# Neural-network predictions for possibly hypothetical materials (not calculations)

At the ML-r2SCAN level, BaBe₃Te₄ (No. 121) (temperature: 300) shows a Tr(κ_L)/3 of the isotopically pure material at room temperature (BTE, r2SCAN functional) of 2.80 W/m·K.

According to ML-r²SCAN+rVV10, Be₂₁Si₁₀S₄₂ (No. 5) (300 K) has a lattice thermal conductivity κ_pure of isotopically pure material of 18.0 W/m·K.